Pt(111)/Ta-terminated CuAl2-structured Ta2B(001) interface by ML-r²SCAN+rVV10 (remark: this method failed a lab check) → separation work 6.03 J/m2